Calculated results with some random noise added

Compound & Case & Method & Remark & Result \\
\hline
α-Al2O3 & La at a site normally held by Al as a nearest neighbour of the Cu_i defect & approximate HSE06 & - & binding energy of the pair in charge state +3 0.32 eV \\
wurtzite GaN & C_N-F_i pair & approximate HSE06 & C_N–F_i can rearrange into a lower defect; F_i can rearrange into a lower defect & binding energy associated with C_N(0) + F_i(0) → C_N–F_i(0) 2.04 eV \\
monoclinic HfO2 & 1NN complex of an extra N atom between lattice sites with the F-on-O substitution & approximate HSE06 & F_O–N_i can rearrange into a lower defect & ε(+4/+3) above the valence band maximum 0.84 eV \\
diamond cubic Si & C on Si's site next to P on Si's site & approximate HSE06 & - & binding energy at E_F = the valence band's top -0.54 eV \\